Estimates from a network trained on simulations for possibly hypothetical materials

Task: estimate the ML-r²SCAN+rVV10 with HSE06 band edges result for sulfur-site fluorine in orthorhombic S3Sr in Aea2 (remark: further charges may be stable).
Answer: transition level above valence band (0/-1) 0.20 eV

Task: estimate the ML-DD-RSH-CAM result for germanium-site aluminum in trigonal Ge3NiO24Sr4Te4 in P312 (remark: further charges may be stable).
Answer: transition level above valence band (0/-1) 2.49 eV

Q: What does ML-r²SCAN with HSE06 band edges give for phosphorus-site nitrogen in cubic As7Ga8P in F-43m (remark: further charges may be stable)?
A: The transition level above valence band (0/-1) is 1.41 eV.

Task: estimate the ML-hybrid DFT (HSE06) result for Pt on Y's site in Y4C5Se4 in C2 (remark: further charges may be stable).
Answer: transition level above valence band (0/-1) 0.62 eV

Q: What does ML-DD-RSH-CAM give for antisite cesium on the protactinium sublattice in cubic Cs4Pa3S12U in Im-3m (remark: further charges may be stable)?
A: The transition level above valence band (0/-1) is 0.69 eV.

Q: What does ML-hybrid DFT (HSE06) give for O vacancy in Li6O2(O2) in C2 (remark: further charges may be stable)?
A: The transition level above valence band (0/-1) is 3.18 eV.

Task: estimate the ML-hybrid DFT (HSE06) result for antimony-site silicon in double perovskite O6SbSr2Y (remark: further charges may be stable).
Answer: transition level above valence band (0/-1) 1.31 eV

Task: estimate the ML-DD-RSH-CAM result for magnesium-site lithium in tetragonal BMg3N3 in P4/mmm (remark: further charges may be stable).
Answer: transition level above valence band (0/-1) 0.71 eV

Task: estimate the ML-DD-RSH-CAM result for S on O's site in Y2Cu2O2TeS in P4mm (remark: further charges may be stable).
Answer: transition level above valence band (0/-1) 2.26 eV

Task: estimate the ML-hybrid DFT (HSE06) result for Sb vacancy in CsPbSb in P3m1 (remark: further charges may be stable).
Answer: transition level above valence band (0/-1) 0.42 eV

Task: estimate the ML-r²SCAN with HSE06 band edges result for a copper vacancy in tetragonal Cu2LiPS4 in I-42m (remark: further charges may be stable).
Answer: transition level above valence band (0/-1) 0.22 eV

Task: estimate the ML-DD-RSH-CAM result for H on N's site in (N2H5)(N5) in P21/c (remark: further charges may be stable).
Answer: transition level above valence band (0/-1) 5.88 eV

Task: estimate the ML-DD-RSH-CAM result for antisite silver on the cadmium sublattice in tetragonal AgCd2GaTe4 in I-42m (remark: further charges may be stable).
Answer: transition level above valence band (0/-1) 0.13 eV

Q: What does ML-r²SCAN with HSE06 band edges give for Ti vacancy in BaTiAs2 in P21/m (remark: further charges may be stable)?
A: The transition level above valence band (0/-1) is 0.30 eV.

Task: estimate the ML-hybrid DFT (HSE06) result for a chromium vacancy in triclinic Rb2CdCr2O8·2H2O in P-1 (remark: further charges may be stable).
Answer: transition level above valence band (0/-1) 3.38 eV

Task: estimate the ML-hybrid DFT (HSE06) result for a germanium vacancy in orthorhombic GeO2 in Pca21 (remark: further charges may be stable).
Answer: transition level above valence band (0/-1) 2.83 eV

Q: What does ML-DD-RSH-CAM give for antisite hafnium on the bismuth sublattice in triclinic As2Bi6HfO19Sr3 in P1 (remark: further charges may be stable)?
A: The transition level above valence band (0/-1) is 3.86 eV.

Task: estimate the ML-r²SCAN+rVV10 with HSE06 band edges result for a phosphorus vacancy in orthorhombic AlCa11P9 in Iba2 (remark: further charges may be stable).
Answer: transition level above valence band (0/-1) 1.79 eV

Task: estimate the ML-r²SCAN with HSE06 band edges result for interstitial Se in HoPSe4 in P-1 (remark: further charges may be stable; 4f levels left out).
Answer: transition level above valence band (0/-1) 1.71 eV

Task: estimate the ML-r²SCAN with HSE06 band edges result for phosphorus-site carbon in chalcopyrite BeGeP2 (remark: further charges may be stable).
Answer: transition level above valence band (0/-1) 0.05 eV

Task: estimate the ML-r²SCAN+rVV10 with HSE06 band edges result for tin-site indium in kesterite Ag2SnTe4Zn (remark: further charges may be stable).
Answer: transition level above valence band (0/-1) 0.02 eV

Task: estimate the ML-DD-RSH-CAM result for a tin interstitial in hexagonal CSn in P63mc (remark: further charges may be stable).
Answer: transition level above valence band (0/-1) 1.27 eV

Task: estimate the ML-r²SCAN with HSE06 band edges result for hydrogen at an interstitial site in orthorhombic Lu2O6W in P212121 (remark: further charges may be stable).
Answer: transition level above valence band (0/-1) 4.56 eV

Q: What does ML-r²SCAN with HSE06 band edges give for phosphorus-site carbon in orthorhombic Ga5P3Se3 in Pmm2 (remark: further charges may be stable)?
A: The transition level above valence band (0/-1) is 0.10 eV.

Task: estimate the ML-DD-RSH-CAM result for titanium-site aluminum in monoclinic Bi2Mg7O38Ti14 in C2 (remark: further charges may be stable).
Answer: transition level above valence band (0/-1) 1.49 eV

Q: What does ML-DD-RSH-CAM give for O vacancy in ZnMoO4 in P21/c (remark: further charges may be stable)?
A: The transition level above valence band (0/-1) is 5.82 eV.

Q: What does ML-DD-RSH-CAM give for sulfur-site nitrogen in tetragonal Ag2GaInS4 in I-4 (remark: further charges may be stable)?
A: The transition level above valence band (0/-1) is 1.03 eV.

Q: What does ML-r²SCAN with HSE06 band edges give for boron-site tin in orthorhombic B2O4Sr in Pbcn (remark: further charges may be stable)?
A: The transition level above valence band (0/-1) is 3.87 eV.

Task: estimate the ML-r²SCAN+rVV10 with HSE06 band edges result for Mg on Nd's site in Tl9NdTe6 in I4/m (remark: further charges may be stable; 4f levels left out).
Answer: transition level above valence band (0/-1) 0.00 eV

Q: What does ML-r²SCAN with HSE06 band edges give for bismuth-site tin in monoclinic BiS2Tl in C2/c (remark: further charges may be stable)?
A: The transition level above valence band (0/-1) is 0.40 eV.

Q: What does ML-r²SCAN with HSE06 band edges give for a fluorine interstitial in trigonal F12ReSiZn2 in P-3 (remark: further charges may be stable)?
A: The transition level above valence band (0/-1) is 1.77 eV.

Q: What does ML-r²SCAN with HSE06 band edges give for calcium-site lithium in tetragonal Ca2GeMg2Si in P4mm (remark: further charges may be stable)?
A: The transition level above valence band (0/-1) is 0.00 eV.